Machine-learning estimates, not calculations

We ran ML-r2SCAN+rVV10 on SiC(111)B (F-43m) covered by Li2O(111) (Fm-3m) and found that its work of separation is 2.2 J/m².
We ran ML-r2SCAN+rVV10 on the SiO2(111) (α-cristobalite structure)–Pd(111) interface (remark: this method failed a lab check: a work of adhesion's change between two substrates) and found that its work of separation is 0.78 J/m².
When R-3m Bi2Te2Se(0001) on P63/mmc SrCuAs(11-20) is calculated with ML-r2SCAN+rVV10, the work of separation is 0.61 J/m².
When P63/mmc Sc2O2S(0001) on P-6m2 InSe(0001) is calculated with ML-r2SCAN+rVV10, the work of separation is 0.23 J/m².
When HfH2(101) (I4/mmm) covered by HfSi(001) (Pnma) is calculated with ML-r2SCAN+rVV10, the work of separation is 2.23 J/m².
When BaSnO3(100) (Pm-3m) covered by ZnAl2Te4(100) (I-4) is calculated with ML-r2SCAN+rVV10, the work of separation is 0.39 J/m².
We ran ML-r2SCAN+rVV10 on BeS(100) (F-43m) covered by MgIn2S4(100) (Fd-3m) and found that its work of separation is 0.87 J/m².
We ran ML-r2SCAN+rVV10 on C(0001) (P63/mmc) covered by AuSn4(110) (Ccce) and found that its work of separation is 0.32 J/m².